| crystal | space group | method | ωp,min [eV] |
|---|---|---|---|
| InRh12Y3 | P4/mmm | ML-r2SCAN | 3.37 |
| LaRhGe2 | R3 | ML-r2SCAN | 1.65 |